Estimates, from a fitted model

# ML-estimated Debye temperature [K]; ML-estimated volume per atom [Å³]
AgSe2 186 22.7
Hf3Y2Ga3 282 21.7
LuNi0.02Cu0.98As2 (P4/nmm) 231 17.89
Nd2Pt3Si5 342 17.35
Mg2SeNi5B2 (P4/mbm) 401 11.78
Co2Ir2O7 (Fd-3m) 438 10.41
Zn2PtAu (Fm-3m) 213 14.79
RbAl0.98Ga0.02Ge 224 29.0
CoCu3O 305 11.17
CuNbSeO 278 14.80
VPRuSe 341 15.07
Y10IrCd3 233 28.6
CoGa5Hf 328 15.93
KMgTl 166 32.6
Ba0.6K0.4SbO3 448 14.57
ScMo2 352 17.98